ML-r²SCAN+rVV10 predicts that rhombohedral SnSe2O6 (R3) has a modulus of rigidity (G) of 21.1 GPa.
ML-HSE06 + spin-orbit coupling gives a CdTe/Zn0.0625Cd0.9375Se0.125Te0.875 heterostructure, (001) orientation, at the in-plane lattice constant of MgTe (remark: this method failed a lab check) a hole barrier from CdTe into Zn0.0625Cd0.9375Se0.125Te0.875 of 0.06 eV.
ML-r²SCAN+rVV10 with HSE06 band edges gives ErMg(100) [Pm-3m]/RuSi(110) [P213] (remark: this method failed a lab check; 4f levels left out) an n-type SBH of 0.46 eV.
ML-r²SCAN+rVV10 gives a-Ti0.78Si0.22O1.56N0.3 (remark: a learned potential made the glass) a ΔE_f of -2.92 eV/atom.
ML-r²SCAN predicts that LiLuTe2 (P3m1) has a modulus of rigidity (G) of 15.2 GPa.
ML-r²SCAN gives rhombohedral Ta8Mn3Cu15Ag18Mo6 (R-3) a modulus of rigidity (G) of 50 GPa.
ML-r²SCAN predicts that IrGa deposited on CdSe(10-10) has an interface energy of 0.73 J/m2.
ML-HSE gives a-Te81Se19 (at.%) (remark: a learned potential made the glass) an estimated band gap excluding tail states of 1.16 eV.
ML-r²SCAN predicts that tetragonal Sc2HfAl6 (I41/amd) has a modulus of rigidity (G) of 74 GPa.
ML-r²SCAN+rVV10 predicts that triclinic NiAs2SF16 (P-1) (remark: without LO-TO splitting) has a maximum zone-center phonon frequency (no LO-TO splitting) of 877 cm-1.
ML-r²SCAN predicts that the (112) surface of Zn6Sn5 (C2/c) has an E_ad of H using r²SCAN of 0.15 eV.
ML-r²SCAN gives the (11-1) surface plane of monoclinic Sc7IrO12 (C2/c) an ionization energy of 4.64 eV.